Surrogate-model predictions

Q: What does surrogate HSE06 give for In at a Hf site paired with a C interstitial in monoclinic HfO2?
A: The stabilization energy of the pair in In_Hf(-1) + C_i(-3) → In_Hf–C_i(-4) is -0.39 eV.